Estimates, from a fitted model

Columns: ML-estimated incompressibility [GPa]; ML-estimated volume per atom [Å³/atom]
Ge0.5Sn0.5Cr6S8 (R-3, no. 148): 73 17.09
HgS0.88Se0.12 (F-43m, no. 216): 61 25.2
EuCrSb3: 53 25.8
Mn2.43Fe0.47Ba0.114Sr0.006Al1.98Si3O12: 175 9.93
LiSc0.98Cr0.02SiO4: 131 10.65
Ti0.948Al0.954Hg0.348Re0.75 (P6_222, no. 180): 156 16.01
NdSbO4: 145 13.46
ScCo0.9Ni0.1O3: 213 9.63